Surrogate-model predictions for possibly hypothetical materials:

| Compound | Symmetry | Case | Method | Remark | Result |
|---|---|---|---|---|---|
| CoRhS(001) slab | P-4n2, no. 118 | - | ML-DFT (r2SCAN) | - | work function Φ 4.91 eV |
| CeCoSn2(001) slab | P2_1/m, no. 11 | - | ML-DFT (r2SCAN) | - | work function Φ 4.24 eV |
| CaB2O4 (calcium metaborate) | Cmcm, no. 63 | vacancy-mediated Ca self-diffusion, ion charge: 2, path: the easiest | ML-r2SCAN+U on a learned potential's paths | - | migration barrier E_m 1.85 eV |
| amorphous Ho2Ge2O7 on 4H-SiC | - | - | ML-r2SCAN with hybrid band edges | a learned potential made the glass; this method failed a lab check; 4f levels left out | conduction band discontinuity (Ho2Ge2O7 minus 4H-SiC) 0.20 eV |
| Ba2Sr2Bi2I | Pmm2, no. 25 | - | ML-r2SCAN+rVV10 | - | modulus of rigidity 14.1 GPa |
| Mn6NbV | P6_3mc, no. 186 | - | ML-DFT (r2SCAN) | - | Drude plasma energy ħΩ_p 1.84 eV |
| Pa-3 CuS2(100) on Fm-3m CdF2(111), fit 2 | - | - | ML-r2SCAN+rVV10 with HSE06 band edges | this method failed a lab check | E_c − E_F at the interface 1.23 eV |
| CaPd2F11 | I4/mcm, no. 140 | - | ML-DFT (r2SCAN) | - | predicted bandgap 0.00 eV |
| amorphous Mg44Sc33Si23 oxide | - | - | an ML model of a learned potential | - | mass per unit volume 3.19 g/cm³ |
| GeNBr | Pca21 | (100) surface, from the bulk band edges | ML-hybrid DFT (HSE06) | - | ionization energy 7.90 eV |
| BaTe (100) covered by Ti (0001) | - | - | ML-r2SCAN+rVV10 | this method failed a lab check | W_sep 1.29 J m⁻² |
| Na(110) on SnO2-ended BaSnO3(001) (cubic perovskite structure) | - | - | ML-r2SCAN+rVV10 with HSE06 band edges | - | E_c − E_F at the interface -0.74 eV |
| HgBeS2 | Cm, no. 8 | - | ML-r2SCAN+rVV10 | - | modulus of rigidity 31.4 GPa |
| Tc | Pm-3n | dilute Cu solute | ML-DFT (r2SCAN) | - | dissolution energy from the elemental solute 0.34 eV |
| AlInP2 (001) [zincblende (100)] covered by PrOCl (001) | - | - | ML-r2SCAN+rVV10 | this method failed a lab check | W_sep 0.50 J m⁻² |
| Zr3N4 | Pnma | C on N's site | an ML model of the study of a defect (r2SCAN+rVV10, against HSE06's band edges) | further charges may be stable | defect formation enthalpy at mid-gap E_F under the growth conditions most favourable to the defect 2.24 eV |
| Sr7Al8Co14Cu15Pd | R3, no. 146 | - | ML-DFT (r2SCAN) | - | bulk resistivity at room temperature 50 μΩ cm |
| NaInS2 (10-14) with an YOF (0001) overlayer | - | - | ML-r2SCAN+rVV10 with HSE06 band edges | - | valence band discontinuity ΔE_v (positive if higher in YOF) -1.64 eV |
| non-crystalline 65TeO2-23SiO2-12HfO2 (mol%) | - | - | ML-DFT (r2SCAN) | a learned potential made the glass | ε(0) 14.7 |
| monolayer α-In2Se3 (tetrahedral In down) on Ti3C2Cl2 | - | - | ML-r2SCAN+rVV10 | - | unrelaxed work of separation W_sep 0.22 J m⁻² |
| TiSi2 (001) (Cmcm)/NdScO3 (101) stack | - | - | ML-r2SCAN+rVV10 with HSE06 band edges | this method failed a lab check; 4f levels left out | E_c − E_F at the interface 2.33 eV |
| KMgNbO4 | P4/nmm, no. 129 | - | ML-hybrid DFT (HSE06) | - | predicted bandgap 4.03 eV |
| K2Ca4Si8O21 | P-1, no. 2 | O monovacancy, at the allowed chemical potentials that minimize its formation energy | ML-r2SCAN with HSE06 band edges | further charges may be stable | defect formation enthalpy with the Fermi energy at midgap 1.04 eV |
| Na2ZnSb(SH)S3 | P-1, no. 2 | - | ML-DFT (r2SCAN) | without LO-TO splitting | maximum zone-center phonon frequency (no LO-TO splitting) 2681 cm⁻¹ |